Machine-learning estimates, not calculations

Compound & Space group & System & Method & Result \\
\hline
monoclinic HfO2 & P21/c & single Na interstitial adjacent to substitutional Y on the Hf site & surrogate HSE06 & charge-neutral pair binding energy 5.36 eV \\
baddeleyite (ZrO2) & - & P on O's site next to interstitial H & ML-HSE06 & E_B (neutral) 3.65 eV \\
alpha-GaN & - & nearest-neighbour pair of one P atom in place of a host Ga atom and one Mn atom in place of a host Ga atom & ML-predicted HSE06 & binding energy for all-neutral constituents 2.39 eV \\